Approximate values from a learned model for possibly hypothetical materials

TlErS2(0001)/barium trisulfide (101) heterojunction
functional: ML-r2SCAN+rVV10 with HSE06 band edges
remark: 4f levels left out
valence offset (film less substrate): 0.9 eV

copper germanium selenide (010)/lanthanum zirconate (110) heterojunction
functional: ML-r2SCAN+rVV10 with HSE06 band edges
valence offset (film less substrate): 2.7 eV